Machine-learning estimates for real and hypothetical materials (not first-principles results).

Calculations on the barium gallium nitride BaGaN (Cmcm, orthorhombic) with ML-r2SCANh yield a ΔH<sub>f</sub> of -0.64 eV/atom.
Calculations on the calcium tin selenide CaSnSe<sub>2</sub> (P4/mmm, tetragonal) with ML-DFT-r2SCAN yield a K<sub>0</sub> of 52 GPa.